SrAl2ThO6 [C2/m] / ML-HSE06 / ε∞: 3.58
orthorhombic Zn2AsO4Cl [Pna21] / ML-HSE06 / ε∞: 2.94